Rough figures, taken from calculations and perturbed at random

At the approximate HSE06 level, a Li_Zn substitution paired with sulfur replacing an oxygen atom in wurtzite ZnO (P63mc) (remark: Li_Zn probably holds its hole too weakly here; the host may rearrange around S_O(+2)) shows a binding energy (positive if they attract) (Li_Zn(-1) + S_O(+2) → Li_Zn–S_O(+1)) of 2.17 eV.
At the approximate HSE06 level, a complex of B replacing a C atom and a Cl_C substitution in 4H-SiC shows a charge-conserving binding energy for B_C(-1) + Cl_C(0) → B_C–Cl_C(-1) of 0.23 eV.
At the approximate HSE06 level, a missing hafnium atom beside a Ti_Hf substitution in monoclinic HfO2 (remark: some electrons of Ti_Hf–v_Hf(-5) may be the host's own; Ti_Hf–v_Hf(-5) may not be converged; Ti_Hf–v_Hf can rearrange into a lower defect; v_Hf(-4) may not be converged) shows a complex binding energy with E_F at the conduction band's bottom of -0.86 eV.
At the approximate HSE06 level, a V_O vacancy next to a H_i interstitial in θ-Al2O3 shows a binding energy (positive if they attract) (v_O(+2) + H_i(+1) → v_O–H_i(+3)) of -0.24 eV.
According to approximate HSE06, the N-on-O substitution with the N_O substitutional defect as its nearest neighbour in cubic Y2O3 has a stabilization energy of the pair in N_O(-1) + N_O(-1) → N_O–N_O(-2) of -0.15 eV.
At the approximate HSE06 level, the Si interstitial as a nearest neighbour of one As atom in place of a host Si atom in silicon shows a pair binding energy at total charge +3 of -0.73 eV.
According to approximate HSE06, substitutional In on the Sn site paired with a single F atom replacing O at nearest-neighbour distance in rutile SnO2 has a binding energy (positive if they attract) (F_O(+1) + In_Sn(0) → F_O–In_Sn(+1)) of 0.85 eV.
At the approximate HSE06 level, substitutional Ta on the Zr site as a nearest neighbour of La occupying one Zr site in monoclinic ZrO2 (remark: the host may rearrange around La_Zr–Ta_Zr(+2); the host may rearrange around La_Zr(+1)) shows a binding energy (positive if they attract) (La_Zr(+1) + Ta_Zr(+1) → La_Zr–Ta_Zr(+2)) of -0.15 eV.
At the approximate HSE06 level, Ga on Si's site next to P on Si's site in alpha-quartz SiO2 (remark: the host may rearrange around Ga_Si–P_Si(-2)) shows a stabilization energy of the pair in Ga_Si(-1) + P_Si(-1) → Ga_Si–P_Si(-2) of -0.24 eV.
At the approximate HSE06 level, a single B atom replacing Ge adjacent to a single Si vacancy in SiGe, ordered as zinc blende (the real alloy is random) shows an energy lowering upon pairing, B_Ge(-1) + v_Si(-1) → B_Ge–v_Si(-2) of -0.01 eV.
According to approximate HSE06, the first-neighbour pair formed by Nb at a site normally held by Mo and the Mo monovacancy in molybdenite (MoS2) (P63/mmc) has a defect-pair binding energy for Nb_Mo(-1) + v_Mo(0) + h⁺ → Nb_Mo–v_Mo(0) of 0 eV.
At the approximate HSE06 level, a complex of C replacing a N atom and a Ge_Al substitution in wurtzite AlN shows a binding energy (positive if they attract) (C_N(0) + Ge_Al(+1) → C_N–Ge_Al(+1)) of 0.74 eV.
According to approximate HSE06, S occupying one Ge site with a single Sn atom replacing Ge as its nearest neighbour in germanium has a E_B (neutral) of 0.19 eV.
According to approximate HSE06, a single Hf atom replacing In next to the Mg-on-In substitution in cubic In2O3 has a binding energy (positive if they attract) (Hf_In(+1) + Mg_In(-1) → Hf_In–Mg_In(0)) of 0.51 eV.
According to approximate HSE06, a vacancy on the B sublattice paired with one Be atom in place of a host B atom at nearest-neighbour distance in h-BN (P63/mmc) (remark: Be_B–v_B(-4) may not be converged; Be_B–v_B can rearrange into a lower defect; v_B(-3) may not be converged; v_B can rearrange into a lower defect) has a defect-pair binding energy for Be_B(-1) + v_B(-3) → Be_B–v_B(-4) of -1.55 eV.
At the approximate HSE06 level, a complex of a N atom occupying a P site and O at a P site in zinc-blende InP shows a binding energy for N_P(0) + O_P(+1) → N_P–O_P(+1) of 0.34 eV.
At the approximate HSE06 level, Li replacing a Ga atom paired with a P_N substitution in α-GaN (remark: Li_Ga–P_N can rearrange into a lower defect) shows a binding energy associated with Li_Ga(-1) + P_N(0) → Li_Ga–P_N(-1) of 0.95 eV.
According to approximate HSE06, a nearest-neighbor pair of a H_i interstitial and a C_N substitution in sinoite (Si2N2O) (remark: C_N–H_i(-2) is lower with its parts further apart) has a binding energy of the pair in charge state -2 of -0.53 eV.
At the approximate HSE06 level, a V_O vacancy next to a H_i interstitial in hexagonal La2O3 shows a binding energy (positive if they attract) (Fermi level at the conduction band's bottom) of -0.01 eV.
At the approximate HSE06 level, a single Ca atom replacing La with a vacant O site as its nearest neighbour in rhombohedral LaAlO3 shows an equilibrium binding energy at mid-gap of 0.53 eV.
At the approximate HSE06 level, a complex of a H atom at an interstitial site and a H interstitial in diamond shows a binding energy (positive if they attract) (H_i(0) + H_i(0) → H_i–H_i(0)) of 3.06 eV.
According to approximate HSE06, the Al_Zn-Al_Zn complex in zinc-blende ZnSe has an energy lowering upon pairing, Al_Zn(+1) + Al_Zn(+1) → Al_Zn–Al_Zn(+2) of -0.62 eV.
According to approximate HSE06, F on the O site paired with Y in place of one Ge atom in quartz-type GeO2 (remark: Y_Ge can rearrange into a lower defect) has a binding energy (positive if they attract) (between neutral defects) of 4.76 eV.
At the approximate HSE06 level, Si on Sb's site next to interstitial H in GaSb-I (remark: the host may rearrange around H_i(-1)) shows a binding energy with the Fermi level at the conduction band's bottom of 0.48 eV.
According to approximate HSE06, a single Zn atom replacing Ga and the Ga monovacancy on neighbouring sites in InGaZnO4 (P2/m) (an ordered alloy) (remark: v_Ga(-2) can rearrange into a lower defect; v_Ga can rearrange into a lower defect) has an association energy for Zn_Ga(-1) + v_Ga(-2) → Zn_Ga–v_Ga(-3) of -0.68 eV.
At the approximate HSE06 level, the As_Ga-Mg_Ga complex in zinc-blende GaAs shows a binding energy when E_F lies at the conduction band's bottom of 0.08 eV.
According to approximate HSE06, a complex of N at an O site and Ta at a Hf site in HfZrO4 (Pc) (an ordered alloy) has a pair binding energy at total charge +2 of 0.43 eV.
At the approximate HSE06 level, substitutional Ge on the Si site immediately neighbouring a single C atom replacing N in β-Si3N4 (P63/m) shows a binding energy (positive if they attract) (C_N(0) + Ge_Si(0) → C_N–Ge_Si(0)) of 0.22 eV.
According to approximate HSE06, a complex of the aluminum vacancy and a hydrogen atom at an interstitial site in zinc-blende AlAs (F-43m) (remark: v_Al–H_i can rearrange into a lower defect; v_Al can rearrange into a lower defect) has a binding energy (positive if they attract) (v_Al(-1) + H_i(+1) → v_Al–H_i(0)) of 2.12 eV.
According to approximate HSE06, Be at a Ga site next to Li substituting for Ga in β-Ga2O3 has a binding energy (positive if they attract) (Be_Ga(-1) + Li_Ga(-2) → Be_Ga–Li_Ga(-3)) of -0.86 eV.
At the approximate HSE06 level, the nearest-neighbour pair of one P atom in place of a host Si atom and Ti substituting for Hf in HfSiO4 (I41/amd) shows a binding energy (positive if they attract) (between neutral defects) of 3.7 eV.